Estimated by a model fitted to DFT

We ran estimated r2SCAN+rVV10 on the Ni₃N(0001)/CeO₂(111) interface (remark: this method failed a lab check: work of separation) and found that its work of separation is 1.9 J/m².
We ran estimated r2SCAN+rVV10 on the AuSn(0001)/Ba₅Ta₄O₁₅(0001) interface (remark: this method failed a lab check: work of separation) and found that its work of separation is 0.6 J/m².
We ran estimated r2SCAN+rVV10 on Pbcn Mo2C(101) on Fm-3m Ir(111) and found that its work of separation is 4.7 J/m².
We ran estimated r2SCAN+rVV10 on the HfGe₂(021)/Si₃Ge(210) [diamond structure (310)] interface (remark: this method failed a lab check: work of separation) and found that its work of separation is 1.8 J/m².
We ran estimated r2SCAN+rVV10 on Pbcn CaNb2O6(100) on Pmc21 InGaN2(100) [wurtzite (11-20)] and found that its work of separation is 1.1 J/m².
When the Pt₃Ge(101)/ZnPtF₆(01-12) interface is calculated with estimated r2SCAN+rVV10 (remark: this method failed a lab check: work of separation), the work of separation is 0.8 J/m².
We ran estimated r2SCAN+rVV10 on the Ag(111)/LaRu₂(111) interface and found that its work of separation is 2 J/m².
We ran estimated r2SCAN+rVV10 on the GdAlO₃(100)/K₂Se(110) interface and found that its work of separation is 0.9 J/m².
When Fd-3m ZnCr2O4(110) on Imma NiFe2O4(100) [spinel (110)] is calculated with estimated r2SCAN+rVV10, the work of separation is 3.9 J/m².
We ran estimated r2SCAN+rVV10 on the CaSO₄(001)/BaGeF₆(11-20) interface and found that its work of separation is 0.4 J/m².